Properties predicted by machine learning

ML-hybrid DFT (HSE06) run on Fr2WS4 (Pnma) finished: predicted Eg^dir (with SOC) = 2.97 eV
ML-r2SCAN+rVV10 shifted to the HSE06 gap run on PtTiF6 (C2/m) finished: threshold energy for direct absorption of 1 per micrometer = 3.28 eV
ML-r2SCAN+rVV10 run on KMgCl3 (P6_3/mmc) finished: vibrational Helmholtz energy A_vib at 50 K = 28.9 meV per atom
ML-r2SCAN+rVV10 shifted to the HSE06 gap run on Y2H2IBr3 (P3m1) finished: threshold energy for direct absorption of 10 per micrometer = 4.54 eV